Estimates, from a fitted model

For each compound: ML-estimated lattice parameter a [Å]; ML-estimated volume per atom [Å³]; ML-estimated enthalpy of formation ΔH_f [eV/atom]; ML-estimated highest phonon frequency [meV]; ML-estimated bulk modulus [GPa]
DyCo4As2 [P4_2/mnm] = 8.0, 14.1, -0.55, 36.8, 140
Pr0.9La0.1Co1.78As2 [I4/mmm] = 4.03, 17.3, -0.8, 33.5, 80
NaSrGaF6 [P-31c] = 5.59, 14.3, -3.4, 66.1, 51
SrNi2Sb2 [I4/mmm] = 4.42, 21, -0.57, 26.0, 60
NiBe6OsBa2 [R-3] = 7.4, 16.2, -0.06, 75.0, 68
Hf1.99Zr0.01Si [I4/mcm] = 6.6, 18.6, -0.78, 44.5, 150
Ca2NiAg2Se2O2 [I4/mmm] = 3.95, 16.8, -1.5, 60.2, 66
SrMn4Cu3O12 [Im-3] = 7.2, 9.6, -1.8, 81.5, 200
Nd5Co18.97Pd0.03B6 [P6/mmm] = 5.14, 12.5, -0.29, 64.6, 160
Zr2GeOs [F-43m] = 8.1, 18.0, -0.74, 30.4, 180
ScC4ClO10 [P6_222] = 9.6, 16.4, -1.7, 232, 28
Ce21Sn7Fe8C12 [Fm-3m] = 11.6, 22, -0.54, 65.0, 76
SbGe2 [P6_3/mmc] = 4.45, 24, 0.01, 26.4, 50
Rb6Be4C6O19 [R-3] = 7.3, 14.6, -2.1, 191, 34
Mn0.79Fe0.21NiGe [P63/mmc] = 4.49, 12.8, -0.30, 38.4, 130
La2C2.5147O0.0513 [I-43d] = 10.9, 18.6, -0.42, 123, 80
Li7NiP4 [P-43n] = 7.9, 14.8, -0.68, 59.2, 46
Ba3CrC3 [P6_3/m] = 9.4, 24, -0.20, 127, 33
Mg7SnP4Cl6 [P2_13] = 8.0, 22, -1.4, 47.2, 45
PtRhS [P-62m] = 6.9, 14.9, -0.31, 48.7, 200
EuCo10Mo2 [I4/mmm] = 7.0, 12.8, -0.02, 38.5, 180
MoRuSn [F-43m] = 6.17, 17.7, -0.10, 29.7, 180
NbPdGe [F-43m] = 6.23, 15.6, -0.52, 33.0, 180
Ti2GeRu [Pm-3m] = 5.39, 15.0, -0.66, 36.5, 170